At the ML-r²SCAN+rVV10 level, Sr₂Ge₂BiAs₃Pt in C2/m shows a daylight through a 10 nm film of 27.3 %. According to ML-r²SCAN, Hf4BiSbAs2 in P-6m2 has a daylight through a 10 nm film of 28.1 %. According to ML-r²SCAN, Mg3Pt2PdGa3 in P-62m has a daylight through a 10 nm film of 28.8 %. At the ML-r²SCAN level, Ba3Pt2Si4 in C2/m shows a daylight through a 10 nm film of 45.7 %. According to ML-r²SCAN, Cu4Ag3 in I4/mmm has a daylight through a 10 nm film of 45.8 %. At the ML-r²SCAN+rVV10 level, CoTa2Se6 in P-1 shows a daylight through a 10 nm film of 43.0 %. At the ML-r²SCAN level, NaY2S3 in C2/m shows a daylight through a 10 nm film of 93 %. At the ML-r²SCAN level, GaAuLa in Imm2 shows a daylight through a 10 nm film of 23.8 %. According to ML-r²SCAN, Sr15In6Ga4Cu20 in C2/m has a daylight through a 10 nm film of 37.0 %. According to ML-r²SCAN, Au₃Ag₅Ga₁₀Mg₁₂ in P3 has a daylight through a 10 nm film of 17.2 %. At the ML-r²SCAN level, Pd₈Ir₇Re₃Cu₇Sc₇ in F-43m shows a daylight through a 10 nm film of 18.1 %. At the ML-r²SCAN+rVV10 level, CeYBi₂As₄ in P2/m shows a daylight through a 10 nm film of 23.1 %. At the ML-r²SCAN level, AlZnCu₂La₂ in Ibam shows a daylight through a 10 nm film of 22.9 %. At the ML-r²SCAN+rVV10 level, Pd₃Hg₃Er₄La₈ in Pmm2 shows a daylight through a 10 nm film of 27.8 %. According to ML-r²SCAN, Al4FeRe6Ge6Ir8 in I4/mmm has a daylight through a 10 nm film of 20.2 %. According to ML-r²SCAN, BaCa₃Si₆As₂Pd₈ in C222₁ has a daylight through a 10 nm film of 34.2 %. According to ML-r²SCAN, In₄CoRhY₂ in Amm2 has a daylight through a 10 nm film of 24.0 %. According to ML-r²SCAN, Ba4Au9In13 in P-6m2 has a daylight through a 10 nm film of 27.0 %. At the ML-r²SCAN level, PdZrMgSc in P4mm shows a daylight through a 10 nm film of 26.3 %. At the ML-r²SCAN level, PtMoY₂ in Fm-3m shows a daylight through a 10 nm film of 31.4 %. At the ML-r²SCAN level, AuRhY₂ in P4/mmm shows a daylight through a 10 nm film of 48.5 %. At the ML-r²SCAN level, Cu₈GaMg₃ in P3m1 shows a daylight through a 10 nm film of 25.4 %. According to ML-r²SCAN, Ni₃Co₃Ta₂ in P6₃/mmc has a daylight through a 10 nm film of 10.4 %. According to ML-r²SCAN, Sc₄AsS₄ in I4/m has a daylight through a 10 nm film of 49.2 %.